Surrogate-model predictions

I4/mmm Y2BiO2(001) on P21/c NdS2(010) by ML-estimated r2SCAN+rVV10 (remark: this method failed a lab check: work of separation) → work of separation per unit area 2.36 J m-2